# ML estimates for real and hypothetical materials (not calculations)

| formula | space group | case | functional | remark | result |
|---|---|---|---|---|---|
| GaBO3 | R-3c, rhombohedral | (10-11) slab | ML-r2SCAN | - | E_surf 1.20 J/m² |
| Ba3Al2F12 | Pnnm, orthorhombic | Ti at the Al position | ML-HSE06 | further charges may be stable | E(0/-) - E_VBM 7.06 eV |
| Ta | Im-3m | dilute Si solute | ML-r2SCAN | - | solution energy referenced to the solute's elemental chemical potential -0.68 eV |
| Ba2CaS3 | Pnma | - | ML-r2SCAN | - | lattice contribution to the thermal conductivity at 300 K (directional average, single isotope per element, r2SCAN + BTE) 2.87 W/m·K |